Estimates, from a fitted model

# ML-estimated incompressibility [GPa]; ML-estimated highest phonon frequency [cm^-1]; ML-estimated formation enthalpy per atom [eV/atom]; ML-estimated average atomic volume [Å³ per atom]
IrC4O4: 15.8 2145 -0.68 16.50
Eu2CdAs4SnZn: 53 217 -0.75 25.2
Sr0.75La0.25B6: 163 1194 -0.45 10.45
BaSm2Al2O7: 157 730 -3.63 12.22
BeGeAs2: 78 555 -0.21 19.59
MnSiRh: 146 404 -0.64 13.91
nickel oxide (Ni3O): 184 458 -0.45 10.09
Ba0.97Eu0.03: 9.4 94.3 -0.03 62.4
nickel molybdenum antimonide (Ni2Mo3Sb): 221 311 -0.11 14.96
cerium indium selenide (CeIn5Se7): 45.8 208 -0.88 26.5
cerium praseodymium bromide (CePrBr6): 28.1 187 -2.26 30.9
Ni(SN)2: 46.7 1344 0.17 15.02
GaAgW1.96Se0.04O8: 122 962 -1.92 12.09
europium samarium arsenide (EuSm2As2): 50 178 -1.43 28.6
ZrHgRh intermetallic: 133 224 -0.58 18.45
BaO6: 24.4 1384 -0.81 15.70
YPd: 92 128 -0.86 21.6
EuAl2BO6: 171 1136 -3.31 10.02
gadolinium diboride (GdB2): 148 640 -0.66 12.44
iridium pernitride (IrN2): 351 980 0.24 9.09
TiMnCu intermetallic: 126 317 -0.16 13.89
K3Mg2Al11Si3O26: 94 1077 -3.27 12.98
Ti0.79Zr0.21 intermetallic: 98 231 -0.04 18.76
palladium selenide (Pd3Se4): 61 235 -0.31 20.2